Surrogate-model predictions for real and hypothetical materials (not first-principles results).

We ran ML-r²SCAN on Ca3TiAs2Se8 (space group C2/c) (temperature: 300) and found that its κL (avg., isotopically pure, 300 K, r2SCAN-BTE) is 0.86 W/mK.
We ran ML-r2SCAN+rVV10 with HSE06 band edges on Ta(110) on Sr-ended SrSnO3(010) (orthorhombic perovskite structure) and found that its electron barrier height is -0.26 eV.
We ran ML-r²SCAN on Sc3CoC4 on InGaP2(001) and found that its interfacial energy γ is -0.47 J m-2.
We ran ML-r2SCAN with HSE06 band edges on the Be_B defect in alpha-trilithium borate (Δμ at the growth limit of lowest defect ΔHf) (remark: further charges may be stable) and found that its formation energy with the Fermi level at midgap is -0.21 eV.
We ran ML-r²SCAN on a neutral N vacancy in Si13Mo3N16 (space group Cmmm) (N-rich) and found that its defect formation enthalpy ΔHf is 3.60 eV.
We ran ML-r²SCAN on HfZrBiAs (space group P-6m2) and found that its compression modulus is 110 GPa.
We ran ML-HSE06 with spin–orbit coupling on In0.1875Ga0.8125As0.3125P0.6875/AlP on GaAs(001) (remark: this method failed a lab check) and found that its valence band offset Ev(first layer) − Ev(second layer) is 0.65 eV.
We ran ML-DD-r2SCANH with spin-orbit coupling on lithium metaaluminate (space group R3m) and found that its predicted band gap is 9.81 eV.